Estimates, from a fitted model

# ML-estimated second-order elastic constant C44 [gigapascals]
CsP3 5.5
Mg<sub>0.94</sub>Mn<sub>0.06</sub>H<sub>2</sub>O<sub>2</sub> 22.7
Er<sub>0.04</sub>Dy<sub>1.96</sub>V<sub>2</sub>O<sub>7</sub> [Fd-3m, no. 227] 84
Ti<sub>3</sub>Al<sub>0.7</sub>Ga<sub>0.3</sub> 63
LuAsS<sub>4</sub> 22.2
Ti(WO<sub>4</sub>)<sub>2</sub> 28.7
Co0.192Cu1.728O0.9N0.18 24.3
HfIr<sub>2</sub>PtSn 92